Estimated by a model fitted to DFT

formula & method & remark & interfacial work of separation [J/m^2] \\
\hline
TaNi2(112)/Ca2AsI(10-14) interface & estimated r2SCAN+rVV10 & this method failed a lab check: work of separation & 2 \\
P63mc AlN(11-20) on Fm-3m HfO2(110) & estimated r2SCAN+rVV10 & - & 2 \\
Ag(111)/GaSb(111)B interface & estimated r2SCAN+rVV10 & this method failed a lab check: work of separation & 1.2 \\
PtSi(101)/PtGe(101) interface & estimated r2SCAN+rVV10 & - & 3.2 \\
I4/m Hf5Te4(100) on F-43m YPtSb(110) & estimated r2SCAN+rVV10 & this method failed a lab check: work of separation & 1.2 \\
Im-3m Fe(110) on Fm-3m Pt(100) & estimated r2SCAN+rVV10 & - & 5.3 \\
NiB(110)/Si(100) interface & estimated r2SCAN+rVV10 & this method failed a lab check: work of separation & 3.4 \\
RuB2(001)/SrCaSi(001) interface & estimated r2SCAN+rVV10 & this method failed a lab check: work of separation & 2.4 \\